Surrogate-model predictions

Q: What does ML-estimated hybrid DFT (HSE06) give for the Lu<sub>Hf</sub>–P<sub>O</sub> complex in baddeleyite-type hafnium oxide?
A: The complex binding energy (Lu<sub>Hf</sub>[-] + P<sub>O</sub>[+] → (Lu<sub>Hf</sub>-P<sub>O</sub>)[0], isolated defects minus complex) is 0.46 eV.

Q: What does ML-predicted hybrid DFT (HSE06) give for the Hf<sub>Ga</sub>–Lu<sub>Ga</sub> complex in monoclinic gallium oxide?
A: The complex binding energy (E<sub>F</sub> = E<sub>v</sub> + E<sub>g</sub>/2, isolated defects minus complex) is 0.07 eV.

Q: What does ML-estimated hybrid DFT (HSE06) give for Si on Al's site next to Sr on Al's site in alpha-Al2O3 (space group R-3c)?
A: The complex binding energy (Si<sub>Al</sub>[+] + Sr<sub>Al</sub>[-] → (Si<sub>Al</sub>-Sr<sub>Al</sub>)[0], isolated defects minus complex) is 0.67 eV.

Task: estimate the ML-estimated hybrid DFT (HSE06) result for Sn on C's site next to interstitial C in 4H-SiC (space group P63mc).
Answer: complex binding energy (Sn<sub>C</sub>[0] + C<sub>i</sub>[-] → (Sn<sub>C</sub>-C<sub>i</sub>)[-], isolated defects minus complex) 0.71 eV

Q: What does surrogate hybrid DFT (HSE06) give for the B<sub>Ga</sub>–Re<sub>Ga</sub> complex in GaN (gallium nitride)?
A: The complex binding energy (neutral pair from neutral constituents, isolated defects minus complex) is 0.26 eV.